Estimates from a network trained on simulations for known or invented materials

| Formula | Method | Interface energy [J/m²] |
|---|---|---|
| AlP(001) covered by TaRh<sub>3</sub> | ML-r²SCAN | 0.58 |
| SiGe(001) covered by Cu<sub>2</sub>As | ML-r²SCAN | 0.43 |
| Sr on β-Ga2O3(010) | ML-r²SCAN | -3.21 |
| InGaAs<sub>2</sub>(110) covered by HfNi<sub>2</sub>Ga | ML-r²SCAN | 0.61 |
| Hf2Au on SiGe(001) | ML-r²SCAN | 0.38 |
| AlSb(110) covered by Zr<sub>2</sub>Si | ML-r²SCAN | 0.86 |
| InAlP<sub>2</sub>(001) covered by LaZn<sub>4</sub> | ML-r²SCAN | -0.42 |
| Cd<sub>2</sub>SeTe(001) covered by YIr<sub>2</sub> | ML-r²SCAN | 0.20 |
| GaAs(001) covered by Nb<sub>3</sub>Sn | ML-r²SCAN | 0.53 |
| β-Ga<sub>2</sub>O<sub>3</sub>(100) covered by ScSn<sub>2</sub> | ML-r²SCAN | -3.03 |
| Si(001) covered by Mo<sub>3</sub>Os, with segregated Bi | ML-r²SCAN | 1.02 |
| Si(001) covered by Ta<sub>2</sub>Ni, with segregated As | ML-r²SCAN | 0.33 |
| ZnTe(110) covered by Ni<sub>2</sub>Ga<sub>3</sub> | ML-r²SCAN | 1.17 |
| 4H-SiC(000-1) covered by NiGa | ML-r²SCAN | 1.62 |
| InAlP<sub>2</sub>(110) covered by Ta | ML-r²SCAN | -0.06 |
| Si(110) covered by V<sub>2</sub>AlC, with segregated Cl | ML-r²SCAN | 0.24 |